Surrogate-model predictions (not first-principles results)

Crystal & Symmetry & Method & Remark & Minimum phonon thermal conductivity [W/(m K)] \\
\hline
silver titanium selenide (AgTi$_8$Se$_{16}$) & #164 & ML-r²SCAN+rVV10 & probably metallic, and in good metals electrons carry most of the heat & 0.540 \\